Cr2FeTeO6 in #14 by ML-r²SCAN+U => predicted direct-gap volume deformation potential a_V -0.2 eV
CdSb10O10S6 in C2/c by ML-r²SCAN => predicted direct-gap volume deformation potential a_V 0.6 eV
Sr2LaSbO6 in #14 by ML-r²SCAN => predicted direct-gap volume deformation potential a_V -6.4 eV
C9F11ClLiN6 in #2 by ML-r²SCAN+rVV10 => predicted direct-gap volume deformation potential a_V 0.3 eV
LaNbN3 in #8 by ML-r²SCAN => predicted direct-gap volume deformation potential a_V 2.0 eV
Pb3Mn4O3F19 in Cc by ML-r²SCAN+U => predicted direct-gap volume deformation potential a_V 1.2 eV
VAg7Bi8As7O39 in R3c by ML-r²SCAN => predicted direct-gap volume deformation potential a_V -0.3 eV
Bi2Se2Te in R-3m by ML-r²SCAN+rVV10 => predicted direct-gap volume deformation potential a_V 3.8 eV
Na2SeS4 in #62 by ML-r²SCAN => predicted direct-gap volume deformation potential a_V 0.4 eV
Ga2TeSe2 in #109 by ML-r²SCAN+rVV10 => predicted direct-gap volume deformation potential a_V 0.2 eV
Na5IO6 in R-3c by ML-r²SCAN => predicted direct-gap volume deformation potential a_V -3.5 eV
VMoF8 in #38 by ML-r²SCAN+U+rVV10 => predicted direct-gap volume deformation potential a_V 0.5 eV
Ca2YCu2FeO7 in Ima2 by ML-r²SCAN+U => predicted direct-gap volume deformation potential a_V 0.0 eV
C16H17NO3S2 in #2 by ML-r²SCAN => predicted direct-gap volume deformation potential a_V 0.8 eV
Tm5N3O13 in P63/m by ML-r²SCAN (remark: 4f levels left out) => predicted direct-gap volume deformation potential a_V 0.6 eV
LiPb2IO6 in #225 by ML-r²SCAN => predicted direct-gap volume deformation potential a_V -3.6 eV
BiMgRuO6 in P-31c by ML-r²SCAN => predicted direct-gap volume deformation potential a_V 1.0 eV
ClCu2PSe4 in I-42m by ML-r²SCAN => predicted direct-gap volume deformation potential a_V -0.2 eV
CuCrZrO4 in #8 by ML-r²SCAN => predicted direct-gap volume deformation potential a_V -1.5 eV
ZnCrHgS3 in Cmmm by ML-r²SCAN+rVV10 => predicted direct-gap volume deformation potential a_V 0.2 eV
Mn3Cr5Ni3Sn2O24 in #8 by ML-r²SCAN+U => predicted direct-gap volume deformation potential a_V 0.1 eV
Ca2Si5N8 in #9 by ML-r²SCAN => predicted direct-gap volume deformation potential a_V -4.6 eV
La2AlSbO6 in #225 by ML-r²SCAN => predicted direct-gap volume deformation potential a_V 1.7 eV
Se7H8O2S in P-1 by ML-r²SCAN+rVV10 => predicted direct-gap volume deformation potential a_V 1.3 eV